Neural-network predictions for materials that may not exist (not first-principles results).

- Cu₂Ga₄ScYTe₁₀ (space group No. 5): ML-r2SCAN+rVV10 B_0 38 GPa